These calculated values have been blurred a little, so none is exact

| compound | symmetry | system | theory | remark | result |
|---|---|---|---|---|---|
| HfO2 | Pca21 | F on O's site next to Si on Hf's site | approximate HSE06 | - | binding energy (E_F = E_v + E_g/2, energy cost of separating the pair) 0.85 eV |
| 4H-silicon carbide | P6_3mc | Al_{Si}-C_{Si} associate | approximate HSE06 | - | binding energy (E_F = E_v + E_g/2, energy cost of separating the pair) 0.2 eV |
| zincblende gallium arsenide | F-43m | N_{As}-Li_{i} associate | approximate HSE06 | the host may rearrange around N_As–Li_i(-1) | binding energy (N_{As}^0 + Li_{i}^+1 + 2 e⁻ -> (N_{As}–Li_{i})^-1, energy cost of separating the pair) 0.44 eV |
| ordered Hf0.5Zr0.5O2 | Pc | Sc_{Hf}-W_{Hf} associate, ordered alloy phase | approximate HSE06 | the host may rearrange around Sc_Hf(+1) | binding energy (Fermi level at the host's own trapped hole's level, energy cost of separating the pair) 0.12 eV |